# Output of a DFT surrogate for possibly hypothetical materials

CaTiO3 (space group Cmcm), O migration by the vacancy mechanism, path: the easiest by ML-r2SCAN on a learned potential's paths -> migration energy barrier 0.62 eV
hexagonal Sc<sub>9</sub>Mn<sub>3</sub>In<sub>3</sub>Se<sub>14</sub>S<sub>7</sub> (space group P6<sub>3</sub>) by ML-DFT-r2SCAN -> average electron effective mass 2.35 m_e
tetragonal CaSr<sub>3</sub>Ti<sub>4</sub>O<sub>12</sub> (space group P4/mmm), O vacancy hopping, ion charge: -2, path: the easiest by ML-HSE06 on a learned potential's paths -> migration energy barrier 0.56 eV
Zr5Si3 (space group P63/mcm), (0001) surface by ML-DFT-PBEsol -> work function 3.23 eV